* amorphous 55Ga2O3–45La2O3 (mol%): ML-r2SCAN+rVV10 (remark: a learned potential made the glass) dens. 5.70 g/cm3
* amorphous 70.1SiO2–19.5P2O5–10.4Li2O (mol%): ML-r2SCAN+rVV10 (remark: a learned potential made the glass) dens. 2.33 g/cm3
* amorphous Zn51In35Ga10Sn4 oxide: ML-r2SCAN+rVV10 (remark: a learned potential made the glass) dens. 6.15 g/cm3
* a-Hf0.8La0.15Ga0.05O1.222N0.452: ML-r2SCAN+rVV10 (remark: a learned potential made the glass) dens. 9.01 g/cm3
* amorphous Fe75B16P9 alloy: ML-r²SCAN (remark: a learned potential made the glass) dens. 7.14 g/cm3
* amorphous Ge9Te68S23: ML-r2SCAN+rVV10 (remark: a learned potential made the glass) dens. 4.98 g/cm3
* amorphous Si92Zr8 oxynitride with 65% N: ML-r2SCAN+rVV10 (remark: a learned potential made the glass) dens. 3.10 g/cm3
* amorphous Ni39Fe23B22Hf16 alloy: ML-r²SCAN (remark: a learned potential made the glass) dens. 9.76 g/cm3
* amorphous Hf97Si3 oxynitride with 16% N: ML-r2SCAN+rVV10 (remark: a learned potential made the glass) dens. 9.55 g/cm3
* amorphous 77Y2O3–23Al2O3 (mol%): ML-r2SCAN+rVV10 (remark: a learned potential made the glass) dens. 4.76 g/cm3
* amorphous W65Ni13P22 alloy: ML-r²SCAN (remark: a learned potential made the glass) dens. 15.27 g/cm3
* amorphous 66.3SiO2–31.6HfO2–2P2O5 (mol%): ML-r2SCAN+rVV10 (remark: a learned potential made the glass) dens. 4.10 g/cm3
* amorphous Fe34Co55Zr7Ti4: ML-r²SCAN (remark: a learned potential made the glass) dens. 8.08 g/cm3
* amorphous Ge76Sr24 oxynitride with 42% N: ML-r2SCAN+rVV10 (remark: a learned potential made the glass) dens. 4.66 g/cm3
* amorphous 70.3SiO2–21.2Al2O3–8.5MgO (mol%): ML-r2SCAN+rVV10 (remark: a learned potential made the glass) dens. 2.51 g/cm3
* a-Si0.72La0.28O1.029N0.554: ML-r2SCAN+rVV10 (remark: a learned potential made the glass) dens. 3.97 g/cm3
* amorphous Ge85N15 oxide: ML-r2SCAN+rVV10 (remark: a learned potential made the glass) dens. 3.65 g/cm3
* amorphous Fe48Co28P24 alloy: ML-r²SCAN (remark: a learned potential made the glass) dens. 7.37 g/cm3
* amorphous La70Mg24Ni6 oxide: ML-r2SCAN+rVV10 (remark: a learned potential made the glass) dens. 5.76 g/cm3
* amorphous 52SrO–39SiO2–9MgO (mol%): ML-r2SCAN+rVV10 (remark: a learned potential made the glass) dens. 3.74 g/cm3
* a-Ge43Te47Se10: ML-r2SCAN+rVV10 (remark: a learned potential made the glass) dens. 5.35 g/cm3
* amorphous 37.9Al2O3–35.9WO3–26.2HfO2 (mol%): ML-r2SCAN+rVV10 (remark: a learned potential made the glass) dens. 5.52 g/cm3
* amorphous Se48Ge27Te25: ML-r2SCAN+rVV10 (remark: a learned potential made the glass) dens. 4.62 g/cm3
* a-Si0.74La0.26O0.994N0.584: ML-r2SCAN+rVV10 (remark: a learned potential made the glass) dens. 3.89 g/cm3